Within ML-r²SCAN+rVV10, amorphous Mo36Al29La25Ga10 oxide (remark: a learned potential made the glass) is found to have a Young's modulus of elasticity of 73 GPa.

Within ML-r²SCAN+rVV10, CaSnO2 (Pmmn) (remark: without LO-TO splitting) is found to have a highest phonon wavenumber at q = 0 (without LO–TO splitting) of 620 cm^-1.

Fe and Ir on each other's sites in SrFeIrSi2 (Fmm2) (charge: 0) was studied in ML-r2SCAN, where its formation energy of a close antisite pair equals 0.17 eV.

Within ML-r²SCAN with HSE06 band edges, hydrogen at an interstitial site in HgAu2O4 (I41/a) (remark: further charges may be stable) is found to have a charge-state transition level (0/+1) referenced to the VBM of 2.06 eV.